Estimates for ideal, clean interfaces

Lu(0001) covered by CoGa(111); ML-r2SCAN+rVV10; W$_{sep}$: 4.38 J m-2
CdCN$_{2}$(11$\bar{2}$0) covered by CaAg(001); ML-r2SCAN+rVV10 (remark: this method failed a lab check: work of separation); W$_{sep}$: 1.57 J m-2
SnO$_{2}$(110) covered by Pr(0001); ML-r2SCAN+rVV10 (remark: this method failed a lab check: work of separation); W$_{sep}$: 3.3 J m-2
Ta$_{2}$GaC(0001) covered by ErMg(110); ML-r2SCAN+rVV10; W$_{sep}$: 3.4 J m-2
Pt(111) covered by YP(100); ML-r2SCAN+rVV10; W$_{sep}$: 2.82 J m-2
F-43m LuNiSb(110) on R-3m RbSmO2(10-14); ML-r2SCAN+rVV10; W$_{sep}$: 1.04 J m-2
Ag(100) covered by hexagonal La(0001); ML-r2SCAN+rVV10; W$_{sep}$: 2.13 J m-2
V$_{3}$Ge(110) covered by Ti$_{5}$Si$_{4}$(101); ML-r2SCAN+rVV10; W$_{sep}$: 4.77 J m-2
Ca(001) deposited on Ta-terminated Ta$_{2}$AlC(0001); ML-r2SCAN+rVV10 (remark: this method has passed no lab check, and failed one on pairs that react); W$_{sep}$: 2.2 J m-2
Na(110) deposited on Y$_{2}$Si$_{2}$O$_{7}$(111); ML-r2SCAN+rVV10 (remark: this method failed a lab check: a work of adhesion's change between two substrates); W$_{sep}$: 0.68 J m-2
Ti$_{3}$AlN(110) covered by LaRh(111); ML-r2SCAN+rVV10; W$_{sep}$: 3.23 J m-2
La$_{2}$BiO$_{2}$(103) covered by Th(111); ML-r2SCAN+rVV10; W$_{sep}$: 1.6 J m-2
YNiBi(110) covered by ZrB$_{2}$(0001); ML-r2SCAN+rVV10 (remark: this method failed a lab check: work of separation); W$_{sep}$: 3.04 J m-2
Ta$_{3}$B$_{2}$(110) covered by Sc$_{2}$C(0001); ML-r2SCAN+rVV10; W$_{sep}$: 3.75 J m-2
P6/mmm ZrB2(0001) on I-42d CuInSe2(110); ML-r2SCAN+rVV10 (remark: this method failed a lab check: work of separation); W$_{sep}$: 2.71 J m-2
ScGe$_{2}$(001) covered by FePt(101); ML-r2SCAN+rVV10; W$_{sep}$: 2.89 J m-2
SnO$_{2}$(100) covered by TaSi$_{2}$(10$\bar{1}$0); ML-r2SCAN+rVV10 (remark: this method failed a lab check: work of separation); W$_{sep}$: 3.05 J m-2
NbIr(110) covered by NdGa$_{2}$(10$\bar{1}$1); ML-r2SCAN+rVV10; W$_{sep}$: 3.67 J m-2
Ga$_{2}$AsP(100) [zincblende (110)] covered by Pd$_{3}$Sn(111); ML-r2SCAN+rVV10 (remark: this method failed a lab check: work of separation); W$_{sep}$: 1.57 J m-2
TiS$_{3}$(10$\bar{1}$) covered by RuSi(100); ML-r2SCAN+rVV10; W$_{sep}$: 1.56 J m-2
CaHI(001) covered by Sr$_{2}$NI(0001); ML-r2SCAN+rVV10; W$_{sep}$: 0.15 J m-2
ThO$_{2}$(111) covered by Ta(111); ML-r2SCAN+rVV10 (remark: this method failed a lab check: work of separation); W$_{sep}$: 1.88 J m-2
Al$_{4}$CO$_{4}$(110) covered by hexagonal Co(0001); ML-r2SCAN+rVV10 (remark: this method failed a lab check: work of separation); W$_{sep}$: 0.86 J m-2
Ga(100) covered by Ba$_{3}$SnO(111); ML-r2SCAN+rVV10; W$_{sep}$: 1.7 J m-2
SrTiN$_{2}$(001) covered by TiAlN$_{2}$(110) [rock salt (100)]; ML-r2SCAN+rVV10 (remark: this method failed a lab check: work of separation); W$_{sep}$: 1.21 J m-2
Pd(001) deposited on Si-terminated V$_{3}$Si(111); ML-r2SCAN+rVV10 (remark: this method has passed no lab check, and failed one on pairs that react); W$_{sep}$: 4.63 J m-2
LaPb$_{3}$(111) covered by Nb$_{3}$Ge(100); ML-r2SCAN+rVV10; W$_{sep}$: 2.21 J m-2
Bi(0001) covered by WP$_{2}$(021); ML-r2SCAN+rVV10; W$_{sep}$: 0.7 J m-2
I4/mmm Ba3In2O6(001) on I-4 ZnGa2Te4(100); ML-r2SCAN+rVV10; W$_{sep}$: 0.32 J m-2
TaC(100) covered by YMg(110); ML-r2SCAN+rVV10; W$_{sep}$: 2.62 J m-2
ZrW$_{2}$(100) covered by LuPd(100); ML-r2SCAN+rVV10; W$_{sep}$: 3.8 J m-2
PbClF(001) covered by TiSi$_{2}$(001) [Fddd]; ML-r2SCAN+rVV10 (remark: this method failed a lab check: work of separation); W$_{sep}$: 0.73 J m-2